Approximate values from a learned model (not simulated directly)

- amorphous Hf37Al35Zr19Si9 oxide: ML-r2SCAN+rVV10 (remark: a learned potential made the glass) formation energy E<sub>f</sub> -3.48 eV/atom